Task: estimate the ML-DD-RSH-CAM result for Li on Zn's site in Mg2ZnN2 [P3m1] (remark: further charges may be stable).
Answer: E(1−/0) - E<sub>VBM</sub> 0.64 eV

Task: estimate the ML-r2SCAN result for CsMgI<sub>3</sub> [Pnma].
Answer: K<sub>0</sub> 15.1 GPa

Q: What does an ML model of a dielectric-dependent hybrid + spin-orbit coupling give for β-Al0.25In0.25Ga1.5O3/β-Al0.75Ga1.25O3 on β-Al0.75In0.5Ga0.75O3(010) (remark: this method failed a lab check)?
A: The conduction band offset ΔE<sub>c</sub> (positive if lower in β-Al<sub>0.25</sub>In<sub>0.25</sub>Ga<sub>1.5</sub>O<sub>3</sub>) is 0.70 eV.

Q: What does ML-r2SCAN+rVV10 with HSE06 band edges give for the VN (100)–GaS monolayer interface (remark: this method failed a lab check)?
A: The Schottky barrier height for electrons is 0.40 eV.

Task: estimate the ML-HSE06 + spin-orbit coupling result for the AlGaAs (Al fraction 0.3125)–AlGaP (Al fraction 0.75) heterointerface, strained to GaAs (001) (remark: this method failed a lab check).
Answer: conduction band offset ΔE<sub>c</sub> (positive if lower in Al<sub>0.3125</sub>Ga<sub>0.6875</sub>As) -0.46 eV

Task: estimate the ML-r2SCAN result for the La<sub>6</sub>Ru<sub>2</sub>RhPt(11-20) surface [R3].
Answer: WF 2.53 eV

Q: What does ML-r2SCAN with HSE06's shift give for a-Si<sub>23.3</sub>Hf<sub>8.2</sub>Ba<sub>2.7</sub>O<sub>65.8</sub> (remark: a learned potential made the glass; this method failed a lab check)?
A: The predicted optical band gap (Tauc) is 6.31 eV.

Q: What does ML-r2SCAN+rVV10 give for Sc<sub>8</sub>AsP<sub>3</sub>S<sub>4</sub> [R-3m]?
A: The intraband plasma frequency is 4.67 eV.

Task: estimate the ML-r2SCAN result for ordered K1.5Rb0.5Li2BiO4 [P-1].
Answer: hole mass 8.0 m0

Task: estimate the ML-r2SCAN+rVV10 result for the (100) surface of AgBS2 [P21].
Answer: γ<sub>surf</sub> 0.29 J m⁻²

Q: What does ML-r2SCAN give for TiV<sub>4</sub>Ir<sub>5</sub> [Fdd2]?
A: The rigidity modulus is 126 GPa.

Task: estimate the ML-HSE06 + spin-orbit coupling result for Mg0.125Zn0.875O/In0.125Al0.875N on AlN(0001) (remark: this method failed a lab check).
Answer: valence band offset ΔE<sub>v</sub> (positive if lower in In<sub>0.125</sub>Al<sub>0.875</sub>N) 0.50 eV